Estimates for ideal, clean interfaces

film of cubic TiRu(100) on orthorhombic RuB2(110) by estimated r2SCAN+rVV10 => separation work 4.7 J m⁻²
film of cubic RuAl(100) on cubic V(100) by estimated r2SCAN+rVV10 => separation work 8.5 J m⁻²